crystal & method & remark & interface separation energy [J/m^2] \\
\hline
α-Li$_2$O(111) on a tetragonal ZnSiAs$_2$(101) substrate & ML-r2SCAN+rVV10 & this method failed a lab check & 0.4 \\
P6/mmm TaB2(0001) on P312 SrGeTeO6(11-20) & ML-r2SCAN+rVV10 & this method failed a lab check & 4.6 \\
NaCl-type ThP(100) on a tetragonal InGaSb$_2$(001) [zincblende (100)] substrate & ML-r2SCAN+rVV10 & this method failed a lab check & 1.2 \\
B1 LaBi(100) on a kesterite-type Cu$_2$ZnSnS$_4$(100) substrate & ML-r2SCAN+rVV10 & this method failed a lab check & 1.0 \\
thorium mononitride (100)/barium nickelate (11-20) stack & ML-r2SCAN+rVV10 & this method failed a lab check & 4.5 \\
Pm-3m NbIr3(100) on Pnnm RuP2(101) & ML-r2SCAN+rVV10 & this method failed a lab check & 4.8 \\
tetragonal NbAs(101) on a hexagonal GaN(11$\bar{2}$0) substrate, fit 2 & ML-r2SCAN+rVV10 & this method failed a lab check & 1.8 \\
orthorhombic SrHfO$_3$(010) on a tetragonal ZnGeP$_2$(110) substrate & ML-r2SCAN+rVV10 & this method failed a lab check & 1.0 \\